* melt-quenched amorphous Ti0.72Sr0.13La0.09Si0.06Ox: an ML model of a learned potential mass density (ρ) 4.50 g/cm^3